Machine-learning estimates, not calculations

ML-predicted r2SCAN run on Al2O3 [C2/m], +1 state of Re_Al with a neighbouring V_Al, θ-phase finished: migration enthalpy = 3.13 eV
ML-estimated HSE06 run on wurtzite AlN [P63mc], single Mn atom replacing Al adjacent to Ti occupying one Al site finished: binding energy with the Fermi level at the conduction band's bottom = -0.28 eV